Compound & Space group & Method & Result \\
\hline
SrInAs & P3m1 & ML-hybrid DFT (HSE06) & birefringence 0.30 \\
Au$_5$In & R32 & ML-DFT (r2SCAN) & average elastic wave velocity v$_m$ 1.15 km s⁻¹ \\
BiGaMgO$_4$ & P2$_1$/m & ML-r²SCAN with spin–orbit coupling & r2SCAN band gap with spin-orbit coupling 2.5 eV \\
KO$_2$Sc & R$\bar{3}$m & ML-DFT (r2SCAN) & vibrational contribution to the free energy at 100 K 56 meV per atom \\
AsCGaS & P3m1 & ML-r²SCAN+rVV10 & DOS-weighted average phonon frequency ω$_{av}$ 329 cm-1 \\
Ca4Mg4FeNi3 & P63/mmc & ML-r²SCAN+rVV10 & E 60 GPa \\
Ga$_2$Se$_3$TeZn & P1 & ML-r²SCAN and r²SCAN+rVV10 & optical refractive index 2.7 \\
IrScSi & Pnma & ML-DFT (r2SCAN) & lowest plasma frequency ω$_p$ 1.6 eV \\